Estimated by a model fitted to DFT

estimated r2SCAN+rVV10 predicts that the Pd₂B (101)/HgF₂ (110) interface (remark: this method failed a lab check: work of separation) has an interfacial work of separation of 1.13 J m-2. estimated r2SCAN+rVV10 gives the Cr₃C (010)/ZnTiO₃ (0001) interface (remark: this method failed a lab check: work of separation) an interfacial work of separation of 2.98 J m-2. estimated r2SCAN+rVV10 predicts that the YbIn (110)/Tm (0001) interface has an interfacial work of separation of 2.24 J m-2. estimated r2SCAN+rVV10 gives the Cs₂S₃ (010)/KMgH₃ (100) interface an interfacial work of separation of 0.43 J m-2. estimated r2SCAN+rVV10 gives Pm-3m K3AuO(110) on Pnma Sr3GeO(100) an interfacial work of separation of 1.39 J m-2. estimated r2SCAN+rVV10 gives the ZrSe₃ (001)/FeS₂ (100) interface an interfacial work of separation of 0.34 J m-2. estimated r2SCAN+rVV10 gives a RuAl (110)/Ga₂O₃ (0001) (corundum type) stack (remark: this method failed a lab check: a work of adhesion's change between two substrates) an interfacial work of separation of 1.57 J m-2. estimated r2SCAN+rVV10 gives the Tl (101̄1)/CuAu (101) interface an interfacial work of separation of 1.58 J m-2. estimated r2SCAN+rVV10 predicts that the MgB₂ (101̄1)/BaSe (100) interface (remark: this method failed a lab check: work of separation) has an interfacial work of separation of 0.66 J m-2. estimated r2SCAN+rVV10 predicts that the TiSb₂ (112)/ScPt (111) interface has an interfacial work of separation of 2.06 J m-2. estimated r2SCAN+rVV10 gives the tetragonal YSi₂ (001)/Ti₆Ge₅ (010) interface an interfacial work of separation of 2.68 J m-2. estimated r2SCAN+rVV10 gives the CoAl₂O₄ (100)/NdOCl (001) interface an interfacial work of separation of 1.54 J m-2. estimated r2SCAN+rVV10 gives R-3m KYS2(0001) on F-43m GaAs(111)B an interfacial work of separation of 0.65 J m-2. estimated r2SCAN+rVV10 gives Im-3m W(110) on P2/c InNbO4(010) (remark: this method failed a lab check: work of separation) an interfacial work of separation of 2.13 J m-2. estimated r2SCAN+rVV10 predicts that the RbCl (100)/Ba₂ZnAs₂ (010) interface has an interfacial work of separation of 0.57 J m-2. estimated r2SCAN+rVV10 gives Pd(001) on N-ended TaN(0001) (tungsten carbide structure) (remark: this method has passed no lab check, and failed one on pairs that react) an interfacial work of separation of 2.58 J m-2. estimated r2SCAN+rVV10 predicts that the ZrRu (100)/MnIr (112) interface has an interfacial work of separation of 4.55 J m-2. estimated r2SCAN+rVV10 gives Fm-3m TaN(100) on P-3m1 MgO2H2(0001) (remark: this method failed a lab check: work of separation) an interfacial work of separation of 0.51 J m-2. estimated r2SCAN+rVV10 predicts that Pm-3m HoHg(111) on Fd-3m YPt2(111) has an interfacial work of separation of 3.75 J m-2. estimated r2SCAN+rVV10 predicts that a Zr (0001)/Al₂O₃ (011̄2) (corundum type) stack (remark: this method failed a lab check: a work of adhesion's change between two substrates) has an interfacial work of separation of 2.15 J m-2. estimated r2SCAN+rVV10 predicts that Pm-3m SrTl(111) on Pm-3m NiAl(110) has an interfacial work of separation of 1.73 J m-2. estimated r2SCAN+rVV10 predicts that a Ni (001)/scheelite-structured LiYF₄ (101) stack (remark: this method failed a lab check: a work of adhesion's change between two substrates) has an interfacial work of separation of 0.62 J m-2. estimated r2SCAN+rVV10 gives the ScAlO₃ (100)/KTaO₃ (110) interface an interfacial work of separation of 1.6 J m-2. estimated r2SCAN+rVV10 predicts that the cubic TaN (100)/Y₂Ge₂O₇ (001) interface (remark: this method failed a lab check: work of separation) has an interfacial work of separation of 1.54 J m-2.